Output of a DFT surrogate for known or invented materials

Pnma Ir2Si(010) on Fm-3m ScSb(100) by ML-r2SCAN+rVV10 => contact potential 0.93 eV
I4/mmm In(101) on C2/m Ni3Sn4(100), fit 4 by ML-r2SCAN+rVV10 => contact potential -0.29 eV
I4/mmm VNi3(101) on Pnnm CrB4(100) by ML-r2SCAN+rVV10 => contact potential 0.42 eV
Cu (100)/Rh (111) interface by ML-r2SCAN+rVV10 => contact potential -0.60 eV
Na (110)/Au (111) interface by ML-r2SCAN+rVV10 => contact potential -2.35 eV
Nb (110)/Pt2Si (100) interface by ML-r2SCAN+rVV10 => contact potential -0.63 eV
Hf3AlN (001)/LuRh2 (111) interface by ML-r2SCAN+rVV10 => contact potential -0.47 eV
Sn (100)/Nb2Se (001) interface by ML-r2SCAN+rVV10 => contact potential 0.48 eV
Ti3AlC (100)/TiIr3 (100) interface by ML-r2SCAN+rVV10 => contact potential -0.78 eV
WB2 (10-12)/TiH2 (101) interface, coincidence cell 2 by ML-r2SCAN+rVV10 => contact potential 0.66 eV
TbHg (100)/NbIr (100) interface by ML-r2SCAN+rVV10 => contact potential -1.10 eV
CrO2 (110)/TiGe2 (010) interface by ML-r2SCAN+rVV10 => contact potential 1.67 eV
Pm-3m MgPd(111) on Im-3m Fe(100) by ML-r2SCAN+rVV10 => contact potential 0.49 eV
TaO2 (100)/TaB2 (10-11) interface by ML-r2SCAN+rVV10 => contact potential 0.04 eV
δ-NbN (100)/ScRh3 (100) interface by ML-r2SCAN+rVV10 => contact potential -1.81 eV
Fm-3m ThGe(100) on I41/amd MoB(001) by ML-r2SCAN+rVV10 => contact potential -0.81 eV